Machine-learning estimates, not calculations

compound  symmetry  case  theory  remark  donor level (+/0) above Ev [eV]
4H-SiC  P63mc  Ag on Si's site next to Zr on Si's site  ML-estimated HSE06  shallow levels aren't counted  0.15